crystal  method  remark  work of separation W_sep [J/m^2]
bilayer TiOCl  ML-r2SCAN+rVV10  this method failed a lab check  0.223
stack of two NbOsTe4 monolayers  ML-r2SCAN+rVV10  this method failed a lab check  0.374
bilayer AlPtSe3  ML-r2SCAN+rVV10  this method failed a lab check  0.314
stack of two HfNCl monolayers  ML-r2SCAN+rVV10  this method failed a lab check  0.251
bilayer AcTe2Se  ML-r2SCAN+rVV10  this method failed a lab check  0.361
stack of two Ta2Pd3Ge5 monolayers  ML-r2SCAN+rVV10  this method failed a lab check  0.422
stack of two Fe2SbTe2 monolayers  ML-r2SCAN+rVV10  this method failed a lab check  0.382
stack of two YAgP2Te6 monolayers  ML-r2SCAN+rVV10  this method failed a lab check  0.281
bilayer AsSe2  ML-r2SCAN+rVV10  this method failed a lab check  0.303
stack of two NbCoTe2 monolayers  ML-r2SCAN+rVV10  this method failed a lab check  0.372
stack of two Sn2AgSe4 monolayers  ML-r2SCAN+rVV10  this method failed a lab check  0.360
stack of two SnAs2 monolayers  ML-r2SCAN+rVV10  this method failed a lab check  0.350
stack of two HfCl2 monolayers  ML-r2SCAN+rVV10  this method failed a lab check  0.256
stack of two Nb2CuS4 monolayers  ML-r2SCAN+rVV10  this method failed a lab check  0.404
bilayer USe2I2  ML-r2SCAN+rVV10  this method failed a lab check  0.223
stack of two PaTaSe5 monolayers  ML-r2SCAN+rVV10  this method failed a lab check  0.310
stack of two TaNiTe2 monolayers  ML-r2SCAN+rVV10  this method failed a lab check  0.372
bilayer MgCl2  ML-r2SCAN+rVV10  this method failed a lab check  0.168
bilayer VAgP2S6  ML-r2SCAN+rVV10  this method failed a lab check  0.249
bilayer Bi2O3  ML-r2SCAN+rVV10  this method failed a lab check  0.414
stack of two YAsS4 monolayers  ML-r2SCAN+rVV10  this method failed a lab check  0.228
stack of two AgCSO3Cl3 monolayers  ML-r2SCAN+rVV10  this method failed a lab check  0.150
stack of two AlSiTe3 monolayers  ML-r2SCAN+rVV10  this method failed a lab check  0.246
stack of two RbNH3Br monolayers  ML-r2SCAN+rVV10  this method failed a lab check  0.340